# Neural-network predictions

Calculations on HfSe2 monolayer on an In(001) electrode with ML-r2SCAN+rVV10 with HSE06 band edges (remark: this method failed a lab check) yield a Schottky barrier to the conduction band of 0.21 eV.